Estimated by a model fitted to DFT

| crystal | space group | system | theory | remark | result |
|---|---|---|---|---|---|
| c-silicon | - | defect pair of bromine at a substitutional site and a chromium interstitial defect (Br_Si–Cr_i) | estimated HSE06 | shallow levels aren't counted | transition level ε(2+/1+) measured down from the CBM 0.94 eV |
| tetragonal strontium titanate | I4/mcm | defect pair of an iron substitutional on titanium and a germanium substitutional on strontium (Fe_Ti–Ge_Sr) | surrogate HSE06 | shallow levels aren't counted | transition level ε(1−/2−) measured down from the CBM 0.33 eV |
| zinc-blende ZnTe | - | defect pair of an yttrium substitutional on zinc and a hydrogen interstitial defect (Y_Zn–H_i) | ML-predicted HSE06 | shallow levels aren't counted | transition level ε(2+/0) measured down from the CBM 1.51 eV |
| zinc-blende silicon carbide | - | defect pair of a carbon-on-silicon antisite defect and a rhenium substitutional on silicon (C_Si–Re_Si) | ML-predicted HSE06 | shallow levels aren't counted | transition level ε(3+/2+) measured down from the CBM 1.97 eV |
| c-indium oxide | - | defect pair of a carbon substitutional on indium and a chromium interstitial defect (C_In–Cr_i) | ML-predicted HSE06 | shallow levels aren't counted | transition level ε(3+/2+) measured down from the CBM 0.77 eV |
| wurtzite gallium nitride | P63mc | defect pair of a fluorine substitutional on nitrogen and a cobalt interstitial defect (F_N–Co_i) | ML-estimated HSE06 | shallow levels aren't counted | transition level ε(3+/1+) measured down from the CBM 1.44 eV |
| calcium fluoride | Fm-3m | defect pair of an aluminum substitutional on calcium and a carbon substitutional on calcium (Al_Ca–C_Ca) | estimated HSE06 | shallow levels aren't counted | transition level ε(2−/3−) measured down from the CBM 1.59 eV |
| monoclinic gallium oxide | - | defect pair of a manganese substitutional on gallium and a chlorine interstitial defect (Mn_Ga–Cl_i) | ML-predicted HSE06 | shallow levels aren't counted | transition level ε(2+/1+) measured down from the CBM 3.08 eV |
| m-hafnium oxide | - | defect pair of a fluorine interstitial defect and a nitrogen interstitial defect (F_i–N_i) | surrogate HSE06 | shallow levels aren't counted | transition level ε(3+/2+) measured down from the CBM 5.31 eV |
| quartz-type germanium dioxide | - | defect pair of a fluorine substitutional on oxygen and a zirconium substitutional on germanium (F_O–Zr_Ge) | ML-predicted HSE06 | shallow levels aren't counted | transition level ε(1+/1−) measured down from the CBM 1.19 eV |
| ordered Hf0.5Zr0.5O2 | Pc | defect pair of a tantalum substitutional on hafnium and a titanium substitutional on zirconium (Ta_Hf–Ti_Zr), alloy with ordered site occupancy | ML-HSE06 | shallow levels aren't counted | transition level ε(1−/2−) measured down from the CBM 0.45 eV |
| germanium-I | - | defect pair of aluminum at a substitutional site and zinc at a substitutional site (Al_Ge–Zn_Ge) | ML-estimated HSE06 | shallow levels aren't counted | transition level ε(1−/2−) measured down from the CBM 0.47 eV |
| alpha-alumina | R-3c | defect pair of an iodine substitutional on oxygen and an oxygen self-interstitial (I_O–O_i) | ML-estimated HSE06 | shallow levels aren't counted | transition level ε(2+/1+) measured down from the CBM 7.14 eV |
| zinc-blende boron arsenide | - | defect pair of a tantalum substitutional on boron and a fluorine interstitial defect (Ta_B–F_i) | surrogate HSE06 | shallow levels aren't counted | transition level ε(1+/0) measured down from the CBM 0.72 eV |
| rhombohedral lanthanum aluminate | R-3c | defect pair of a zinc substitutional on aluminum and a nitrogen interstitial defect (Zn_Al–N_i) | ML-HSE06 | shallow levels aren't counted | transition level ε(4+/3+) measured down from the CBM 5.24 eV |
| hexagonal La2O3 | P-3m1 | Na on La's site next to Ti on La's site | estimated HSE06 | shallow levels aren't counted | transition level ε(1+/1−) measured down from the CBM 4.18 eV |
| alpha-tin monoxide | P4/nmm | defect pair of a fluorine substitutional on oxygen and a tungsten substitutional on tin (F_O–W_Sn) | ML-HSE06 | shallow levels aren't counted | transition level ε(3+/2+) measured down from the CBM 0.41 eV |
| wurtzite AlN | P63mc | Ba on Al's site next to a vacancy of Al | surrogate HSE06 | shallow levels aren't counted | transition level ε(3−/4−) measured down from the CBM 1.97 eV |
| cuprite cuprous oxide | - | defect pair of a zirconium substitutional on copper and a hydrogen interstitial defect (Zr_Cu–H_i) | ML-predicted HSE06 | shallow levels aren't counted | transition level ε(2+/1+) measured down from the CBM 1.95 eV |
| α-quartz silica | - | defect pair of an aluminum substitutional on silicon and a hydrogen interstitial defect (Al_Si–H_i) | ML-HSE06 | shallow levels aren't counted | transition level ε(1+/0) measured down from the CBM 7.63 eV |
| monoclinic ZrO2 | P21/c | Mo on Zr's site next to interstitial Be | ML-predicted HSE06 | shallow levels aren't counted | transition level ε(4+/3+) measured down from the CBM 2.81 eV |
| zircon-type hafnium silicate | - | defect pair of an aluminum substitutional on hafnium and an aluminum substitutional on silicon (Al_Hf–Al_Si) | ML-predicted HSE06 | shallow levels aren't counted | transition level ε(1−/2−) measured down from the CBM 5.84 eV |
| rutile tin dioxide | P42/mnm | defect pair of a nitrogen substitutional on oxygen and a phosphorus substitutional on tin (N_O–P_Sn) | ML-estimated HSE06 | shallow levels aren't counted | transition level ε(6+/4+) measured down from the CBM 2.35 eV |
| zinc-blende gallium arsenide | - | defect pair of a copper substitutional on gallium and a sodium substitutional on gallium (Cu_Ga–Na_Ga) | ML-estimated HSE06 | shallow levels aren't counted | transition level ε(3−/4−) measured down from the CBM 0.07 eV |
| anatase titanium dioxide | I41/amd | defect pair of a carbon substitutional on oxygen and a germanium substitutional on titanium (C_O–Ge_Ti) | ML-predicted HSE06 | shallow levels aren't counted | transition level ε(1+/2−) measured down from the CBM 0.34 eV |
| zinc-blende gallium phosphide | F-43m | defect pair of a molybdenum substitutional on gallium and an oxygen substitutional on phosphorus (Mo_Ga–O_P) | ML-predicted HSE06 | shallow levels aren't counted | transition level ε(2+/1+) measured down from the CBM 1.66 eV |
| zinc-blende indium phosphide | F-43m | defect pair of a gallium substitutional on phosphorus and an yttrium substitutional on indium (Ga_P–Y_In) | ML-estimated HSE06 | shallow levels aren't counted | transition level ε(4+/2+) measured down from the CBM 1.31 eV |
| tungstenite (tungsten disulfide) | P63/mmc | defect pair of a beryllium substitutional on tungsten and a copper substitutional on tungsten (Be_W–Cu_W) | ML-HSE06 | shallow levels aren't counted | transition level ε(0/1−) measured down from the CBM 1.3 eV |
| sinoite (disilicon dinitride oxide) | - | defect pair of an iron interstitial defect and a hydrogen interstitial defect (Fe_i–H_i) | estimated HSE06 | shallow levels aren't counted | transition level ε(0/1−) measured down from the CBM 1.86 eV |
| zinc-blende gallium antimonide | - | defect pair of a carbon substitutional on gallium and a niobium substitutional on gallium (C_Ga–Nb_Ga) | ML-estimated HSE06 | shallow levels aren't counted | transition level ε(1+/1−) measured down from the CBM 0.14 eV |
| cubic yttrium oxide | Ia-3 | defect pair of a lithium substitutional on yttrium and a missing oxygen atom (Li_Y–v_O) | ML-HSE06 | shallow levels aren't counted | transition level ε(2+/1+) measured down from the CBM 4.85 eV |